Estimated by a model fitted to DFT

compound, theory, work of separation [J/m²]
InN (0001)A/SrIn2P2 (0001) interface, surrogate r²SCAN+rVV10, 2.2
Ta2Se3 (10-1)/ZrTe (10-10) interface, surrogate r²SCAN+rVV10, 0.31